Surrogate-model predictions

zinc-blende ZnS (F-43m), vacancy of Zn next to interstitial Li
functional: surrogate HSE
binding energy Eb (isolated defects minus complex) for (V_{Zn}-Li_{i})^{-1} from V_{Zn}^{-2} + Li_{i}^{+1}: 1.93 eV

4H-silicon carbide, N_{i}-Ti_{C}
functional: ML-estimated HSE
binding energy Eb (isolated defects minus complex) for Fermi energy at the valence band edge: 0.8 eV